Na₂CaZn₆Ga₃Si₃ (Cmm2, orthorhombic) by ML-r²SCAN -> bulk elastic modulus 62 GPa
InPd₄Cu₃ (P4/mmm, tetragonal) by ML-r²SCAN -> bulk elastic modulus 162 GPa
amorphous Hf62Sc33Si5 oxynitride with 22% N by ML-r²SCAN with HSE06's shift (remark: a learned potential made the glass; this method failed a lab check) -> estimated Tauc-plot optical bandgap 3.91 eV
CuPd(110) on a KBr(001) (rock salt structure) substrate by ML-r²SCAN+rVV10 with HSE06 band edges -> electron injection barrier 2.36 eV